| Compound | Symmetry | Functional | Plasma frequency [eV] |
|---|---|---|---|
| Zr2AlSn3 | Amm2, orthorhombic | ML-r2SCAN | 3.3 |
| CaMoRh2Ga4 | Amm2, orthorhombic | ML-r2SCAN | 3.7 |